Estimated by a model fitted to DFT

ML-r²SCAN+rVV10 predicts that a cubic NiSi₂(111)/orthorhombic Ca₃AsN(110) junction (remark: this method failed a lab check: work of separation) has a work of separation of 1.3 J/m².

ML-r²SCAN+rVV10 gives a tetragonal RuO₂(110)/tetragonal MnIr(101) junction a work of separation of 2.98 J/m².

ML-r²SCAN+rVV10 gives Pm-3m ZrIr3(100) on R-3c LaAlO3(01-12) (remark: this method failed a lab check: work of separation) a work of separation of 1.78 J/m².

ML-r²SCAN+rVV10 predicts that an orthorhombic GeSe(001)/cubic InAs(110) junction has a work of separation of 0.4 J/m².

ML-r²SCAN+rVV10 predicts that a tetragonal MoSi₂(001)/cubic CaF₂(110) junction (remark: this method failed a lab check: work of separation) has a work of separation of 0.68 J/m².

ML-r²SCAN+rVV10 gives tetragonal zirconia-structured HfO₂(101) with a Zr(0001) overlayer (remark: this method failed a lab check: a work of adhesion's change between two substrates) a work of separation of 2.13 J/m².

ML-r²SCAN+rVV10 predicts that YF₃(001) with a Pt₃Sn(111) overlayer (remark: this method failed a lab check: a work of adhesion's change between two substrates) has a work of separation of 0.63 J/m².

ML-r²SCAN+rVV10 predicts that ZnTiO₃(101̄4) with a CuAu(101) overlayer (remark: this method failed a lab check: a work of adhesion's change between two substrates) has a work of separation of 1.02 J/m².

ML-r²SCAN+rVV10 gives a tetragonal Mo₅Si₃(100)/cubic RbBr(100) junction (remark: this method failed a lab check: work of separation) a work of separation of 0.62 J/m².

ML-r²SCAN+rVV10 gives a tetragonal CaHBr(001)/orthorhombic Li₂PdO₂(001) junction a work of separation of 0.27 J/m².

ML-r²SCAN+rVV10 gives HfGeO₄(001) with a Hf(0001) overlayer (remark: this method failed a lab check: a work of adhesion's change between two substrates) a work of separation of 3.58 J/m².

ML-r²SCAN+rVV10 predicts that a triclinic Mg₂V₂O₇(001)/cubic Na₂S(111) junction has a work of separation of 0.5 J/m².

ML-r²SCAN+rVV10 gives a rhombohedral Sb(0001)/tetragonal TiSb₂(110) junction a work of separation of 0.83 J/m².

ML-r²SCAN+rVV10 gives Fm-3m Cs2PbCl6(111) on Pmn21 Cu3PSe4(010) a work of separation of 0.32 J/m².

ML-r²SCAN+rVV10 predicts that a hexagonal Hf₅Ge₃(0001)/rhombohedral FeBO₃(0001) junction (remark: this method failed a lab check: work of separation) has a work of separation of 2.82 J/m².

ML-r²SCAN+rVV10 gives a cubic NiMnSb(111)/cubic Mo₃Ga(100) junction a work of separation of 3.82 J/m².

ML-r²SCAN+rVV10 gives a tetragonal In(101)/orthorhombic ZrPtGe(001) junction a work of separation of 2.23 J/m².

ML-r²SCAN+rVV10 gives P63/mmc PtSb(10-10) on Pmc21 ScAlN2(110) [wurtzite (10-10)] (remark: this method failed a lab check: work of separation) a work of separation of 1.19 J/m².

ML-r²SCAN+rVV10 predicts that Pbcn V2C(010) on Pnma PdGe(101) has a work of separation of 3.27 J/m².

ML-r²SCAN+rVV10 predicts that a tetragonal GdVO₄(100)/tetragonal ZrGeO₄(112) junction has a work of separation of 1.84 J/m².

ML-r²SCAN+rVV10 gives a cubic Al(100)/cubic Sr₃SnO(110) junction a work of separation of 1 J/m².

ML-r²SCAN+rVV10 gives I4/mcm W2B(101) on I4/mmm Pa(110) a work of separation of 4.78 J/m².

ML-r²SCAN+rVV10 gives a cubic TiTc(111)/rhombohedral YOF(0001) junction (remark: this method failed a lab check: work of separation) a work of separation of 0.74 J/m².

ML-r²SCAN+rVV10 gives a tetragonal Ti₄O₅(101)/cubic HgF₂(111) junction (remark: this method failed a lab check: work of separation) a work of separation of 4.83 J/m².

ML-r²SCAN+rVV10 gives P-3m1 Ta2C(0001) on P63/mcm Sc5Ge3(0001) a work of separation of 3.75 J/m².

ML-r²SCAN+rVV10 predicts that a hexagonal LiO(101̄2)/cubic GaP(110) junction has a work of separation of 1.13 J/m².

ML-r²SCAN+rVV10 predicts that a tetragonal In(101)/cubic ZrRu(110) junction has a work of separation of 2.5 J/m².

ML-r²SCAN+rVV10 predicts that a cubic PaAs(100)/orthorhombic YCuS₂(100) junction (remark: this method failed a lab check: work of separation) has a work of separation of 1.14 J/m².

ML-r²SCAN+rVV10 predicts that a cubic PtIn₂(111)/cubic HfN(100) junction has a work of separation of 1.54 J/m².

ML-r²SCAN+rVV10 predicts that P63/mmc Ti3Al(10-10) on P21/m Ir4Si5(001) has a work of separation of 4.18 J/m².

ML-r²SCAN+rVV10 predicts that a monoclinic TaSb₂(101̄)/tetragonal ZrO₂(101) junction (remark: this method failed a lab check: work of separation) has a work of separation of 0.41 J/m².

ML-r²SCAN+rVV10 predicts that a cubic NdZn(110)/cubic K₂S(111) junction (remark: this method failed a lab check: work of separation) has a work of separation of 0.42 J/m².